Estimates for ideal, clean interfaces

| crystal | functional | remark | result |
|---|---|---|---|
| I4/mmm TaNi2(001) on P-6m2 WN(10-12) | ML-predicted r2SCAN+rVV10 | - | work per unit area to separate the interface into two free surfaces 4.78 J/m^2 |
| cubic Li (110) deposited on trigonal CaCd<sub>2</sub>P<sub>2</sub> (10-11) | ML-predicted r2SCAN+rVV10 | this method failed a lab check: work of separation | work per unit area to separate the interface into two free surfaces 1.19 J/m^2 |
| orthorhombic IrGe (101) deposited on InSe (0001) (P6<sub>3</sub>/mmc) | ML-predicted r2SCAN+rVV10 | this method failed a lab check: work of separation | work per unit area to separate the interface into two free surfaces 0.37 J/m^2 |
| cubic YZn (111) deposited on cubic TmAu (100) | ML-predicted r2SCAN+rVV10 | - | work per unit area to separate the interface into two free surfaces 2.79 J/m^2 |
| Li (110) on top of ThO<sub>2</sub> (110) (fluorite type) | ML-predicted r2SCAN+rVV10 | this method failed a lab check: a work of adhesion's change between two substrates | reversible work per unit area to separate the interface into two free surfaces 1.09 J/m^2 |
| Cmc21 ZrGeTe4(010) on Pnma MoO3(100) | ML-predicted r2SCAN+rVV10 | - | work per unit area to separate the interface into two free surfaces 0.25 J/m^2 |
| cubic ZrN (100) deposited on hexagonal RhTe (10-10) | ML-predicted r2SCAN+rVV10 | - | work per unit area to separate the interface into two free surfaces 1.38 J/m^2 |
| cubic ThN (110) deposited on orthorhombic YAlO<sub>3</sub> (100) | ML-predicted r2SCAN+rVV10 | this method failed a lab check: work of separation | work per unit area to separate the interface into two free surfaces 2.32 J/m^2 |
| hexagonal Cd (10-11) deposited on tetragonal SrNb<sub>4</sub>O<sub>6</sub> (001) | ML-predicted r2SCAN+rVV10 | - | work per unit area to separate the interface into two free surfaces 0.93 J/m^2 |
| hexagonal TaB<sub>2</sub> (10-12) deposited on tetragonal Co<sub>2</sub>B (110) | ML-predicted r2SCAN+rVV10 | - | work per unit area to separate the interface into two free surfaces 4.1 J/m^2 |
| orthorhombic Cr<sub>3</sub>C (011) deposited on orthorhombic MgSiN<sub>2</sub> (010) | ML-predicted r2SCAN+rVV10 | this method failed a lab check: work of separation | work per unit area to separate the interface into two free surfaces 3.03 J/m^2 |
| Fd-3m Bi2Sn2O7(110) on Pm-3m KHgF3(110) | ML-predicted r2SCAN+rVV10 | - | work per unit area to separate the interface into two free surfaces 1.1 J/m^2 |